compound  space group  method  mean sound speed [km/s]
rhombohedral PGe$_{2}$TeS$_{3}$  R$\bar{3}$m  ML-r2SCAN+rVV10  2.14
cubic Ba$_{2}$MnHfO$_{6}$  Fm$\bar{3}$m  ML-r2SCAN+U  4.31
monoclinic CaMn$_{3}$O$_{6}$  Cc  ML-r2SCAN+U  4.08
hexagonal Ce$_{3}$(BO$_{3}$)$_{2}$F$_{3}$  P6$_{3}$/m  ML-r2SCAN+U  3.01
triclinic HoCuAu$_{4}$Al$_{2}$  P$\bar{1}$  ML-DFT-r2SCAN  1.90
V2IrPd  P4/mmm  ML-DFT-r2SCAN  3.42
HfZrGa2  Amm2  ML-DFT-r2SCAN  3.30
Pr2RhN  P4/mmm  ML-r2SCAN+rVV10  2.64